amorphous Si75Al13Co12 oxynitride with 45% N by ML-r²SCAN with HSE06's shift (remark: a learned potential made the glass; this method failed a lab check) → estimated optical band gap (Tauc) 4.12 eV
amorphous Te₀.₈₉Ba₀.₁₁ by ML-r²SCAN with HSE06's shift (remark: a learned potential made the glass; this method failed a lab check) → estimated optical band gap (Tauc) 0.69 eV